Machine-learning estimates, not calculations

NbRu(110) [P4/mmm] on top of ZnSiAs2(110) [I-42d]; ML-predicted r2SCAN+rVV10 (remark: this method failed a lab check: work of separation); work of separation W_sep: 2.8 J m⁻²
Ti3InN(100) [Pm-3m] on top of Pt(111) [Fm-3m]; ML-predicted r2SCAN+rVV10; work of separation W_sep: 5 J m⁻²
TmAu(100) [Pm-3m] on top of NdCd(100) [Pm-3m]; ML-predicted r2SCAN+rVV10; work of separation W_sep: 2.7 J m⁻²
YCuS2(100) [Pnma] on top of SrP(10-10) [P-62m]; ML-predicted r2SCAN+rVV10; work of separation W_sep: 1 J m⁻²
Aea2 Si2CN4(100) on I-42m Cu2HgSiTe4(110); ML-predicted r2SCAN+rVV10; work of separation W_sep: 0.8 J m⁻²
Mo(100) [Im-3m] on top of Cu2HgSiTe4(001) [I-42m]; ML-predicted r2SCAN+rVV10 (remark: this method failed a lab check: work of separation); work of separation W_sep: 3 J m⁻²
PdAs2(100) [Pa-3] on top of KCl(100) [Fm-3m]; ML-predicted r2SCAN+rVV10 (remark: this method failed a lab check: work of separation); work of separation W_sep: 0.3 J m⁻²
P-6m2 MoP(0001) on Im-3m Ta(111); ML-predicted r2SCAN+rVV10; work of separation W_sep: 4.7 J m⁻²